In place of calculations or measurements, all entries below give a machine-learned model's estimate of what the named method would yield. Some random noise has been added.

As for the TaCr2/Si(111) interface with one Co atom in an interstitial position (remark: an idealized interface), the segregation energy (negative when the best interface site is more stable than a site inside the semiconductor) with ML-r2SCAN comes out at -2.4 eV.
Within the ML-r2SCAN approximation, the segregation energy (minimum dopant energy over interface sites minus its energy within the semiconductor) for the Al interstitial at the interface that Si(001) forms with Os (hcp) (remark: an idealized interface) takes the value -3.02 eV.
Q: What is the ML-r2SCAN best-site segregation energy for substitutional Ga on the Si site sitting between the Cr3Si film and the Si(001) surface (remark: an idealized interface)? A: -1.4 eV.
In the case of a single Sn atom replacing Si at an interface site in the ZrOs (relaxed from COD 1523503)/Si(001) stack (remark: an idealized interface), the solute segregation energy (energy with the dopant at its preferred interface site less that with it in the semiconductor) from ML-r2SCAN is -0.8 eV.
Result for the TaC/Si(001) interface with Mg substituting for Si (remark: an idealized interface), ML-r2SCAN level, interfacial dopant segregation energy: -3.2 eV.
The entry for Sb occupying one Si site at the junction of Cr3Ge and SiGe(001) (remark: an idealized interface) records the ML-r2SCAN dopant segregation energy (best interface site relative to the semiconductor interior, negative if the interface is preferred) as -1.4 eV.
In the case of one As atom in place of a host Si atom at the interface that Si(111) forms with Mo (bcc) (remark: an idealized interface), the segregation energy (final minus initial energy as the dopant leaves the semiconductor interior for the best interface site) from ML-r2SCAN is -0.7 eV.
The ML-r2SCAN result for the segregation energy (negative when the best interface site is more stable than a site inside the semiconductor) of the Mo/SiGe(001) heterointerface hosting substitutional Mg (remark: an idealized interface) is -2.11 eV.
Within the ML-r2SCAN approximation, the dopant segregation energy (best interface site relative to the semiconductor interior, negative if the interface is preferred) for In occupying one Ge site where PtGe2 (CaCl2 type) meets Ge(001) (remark: an idealized interface) takes the value -1.4 eV.
In the case of a single Sn atom replacing Ge located at the Ge(111)/Pt3Si boundary (remark: an idealized interface), the solute segregation energy (energy with the dopant at its preferred interface site less that with it in the semiconductor) from ML-r2SCAN is about -0.4 eV.
